ML-r2SCAN+rVV10 shifted to the HSE06 gap predicts that H₂₁NO₇Te₁₀ in P2₁, No. 4 has an efficiency of an ideal solar cell 0.5 μm thick by direct absorption of 9.2 %.
ML-r2SCAN shifted to the HSE06 gap gives LiTiOSe in Pmc21 an efficiency of an ideal solar cell 0.5 μm thick by direct absorption of 19.2 %.
ML-r2SCAN shifted to the HSE06 gap predicts that Bi₂K₃O₁₂Ta₃ in C2/c, No. 15 has an efficiency of an ideal solar cell 0.5 μm thick by direct absorption of 0.0 %.
ML-r2SCAN shifted to the HSE06 gap predicts that As₄Ca₂Cs₂Na₂Ti in Pmn2₁, No. 31 has an efficiency of an ideal solar cell 0.5 μm thick by direct absorption of 18.7 %.
ML-r2SCAN+rVV10 shifted to the HSE06 gap predicts that Ba₃Bi₈Cs₅Na₁₃ in I4/mcm, No. 140 has an efficiency of an ideal solar cell 0.5 μm thick by direct absorption of 13.7 %.
ML-r2SCAN+rVV10 shifted to the HSE06 gap predicts that Cl₄ReTe₂ in I4̄, No. 82 has an efficiency of an ideal solar cell 0.5 μm thick by direct absorption of 10.4 %.
ML-r2SCAN+rVV10 shifted to the HSE06 gap gives SrMn2Br6 in Pna21 an efficiency of an ideal solar cell 0.5 μm thick by direct absorption of 0.0 %.
ML-r2SCAN+rVV10 shifted to the HSE06 gap predicts that H₁₅N₅O₄Sr₁₅ in P1̄, No. 2 has an efficiency of an ideal solar cell 0.5 μm thick by direct absorption of 4.6 %.
ML-r2SCAN shifted to the HSE06 gap predicts that RhSnCl5 in P212121 has an efficiency of an ideal solar cell 0.5 μm thick by direct absorption of 3.6 %.
ML-r2SCAN shifted to the HSE06 gap + spin-orbit coupling gives S₃Sc₂Te₂ in P4̄2m, No. 111 an efficiency of an ideal solar cell 0.5 μm thick by direct absorption of 8.5 %.
ML-r2SCAN shifted to the HSE06 gap gives O₁₅Rb₂Si₆Ti in P2₁, No. 4 an efficiency of an ideal solar cell 0.5 μm thick by direct absorption of 0.0 %.
ML-r2SCAN+rVV10 shifted to the HSE06 gap predicts that As₂Ba₄BrCl in R3̄m, No. 166 has an efficiency of an ideal solar cell 0.5 μm thick by direct absorption of 27.1 %.